Estimates, from a fitted model

# ML-estimated band gap [eV]; ML-estimated linear thermal expansion coefficient [10⁻⁶/K]; ML-estimated Youngs modulus [GPa]
Ag4Pb7S16 1.1 16 38.4
Ho(AsS2)2 1.8 15 46.4
Pb0.98Ba0.02SeO3 3.9 22 48.6
TlH 2.1 33 19.7
LaCuTe2 0.9 16 68
SnH4N4O2 3.9 23 32.8
Ni3O6Se 3.0 12 174
rhombohedral BaSiTe3 [R-3, No. 148] 1.4 18 26.9